Approximate values from a learned model for real and hypothetical materials

| compound | space group | case | method | remark | result |
|---|---|---|---|---|---|
| Si2SeS3 | Cm | S-site F (F_S), at the chemical potential limit most favorable to the defect | ML-r²SCAN+rVV10 with HSE06 band edges | further charges may be stable | formation energy for EF in the middle of the band gap 1.84 eV |
| Sn2(SO4)3 | P-1 | O-site F (F_O), at the chemical potential limit most favorable to the defect | ML-r²SCAN+rVV10 with HSE06 band edges | further charges may be stable | formation energy for EF in the middle of the band gap 0.89 eV |
| barium yttrium copper selenide (BaYCuSe3) | Cmcm | Y-site Sm (Sm_Y), at the chemical potential limit most favorable to the defect | ML-r²SCAN+rVV10 with HSE06 band edges | further charges may be stable | formation energy for EF in the middle of the band gap 0.04 eV |
| GaGeO3 | P-31m | Ge-site Al (Al_Ge) | an ML model of the study of a defect (r²SCAN, against HSE06's band edges) | further charges may be stable | energy of formation of the defect with the Fermi energy at the gap centre, in the growth limit that favours it 1.32 eV |
| CdZn2Se3 | Cc | Ag on Cd's site | an ML model of the study of a defect (r²SCAN+rVV10, against HSE06's band edges, with one trapped carrier's self-interaction removed) | further charges may be stable | energy of formation of the defect with the Fermi energy at the gap centre, in the growth limit that favours it 0.34 eV |
| Sr5Mo2N7 | P-1 | C on N's site, in the growth that favours it most | ML-r²SCAN with HSE06 band edges | further charges may be stable | formation energy for EF in the middle of the band gap 0.84 eV |
| MgGa2TeSeS2 | R3m | Mg on the Ga site (Mg_Ga) | an ML model of the study of a defect (r²SCAN+rVV10, against HSE06's band edges, with one trapped carrier's self-interaction removed) | further charges may be stable | energy of formation of the defect with the Fermi energy at the gap centre, in the growth limit that favours it 0.49 eV |
| magnesium cadmium telluride (MgCd3Te4) | P-43m | Li interstitial (Li_i) | an ML model of the study of a defect (r²SCAN+rVV10, against HSE06's band edges) | further charges may be stable | energy of formation of the defect with the Fermi energy at the gap centre, in the growth limit that favours it 0.05 eV |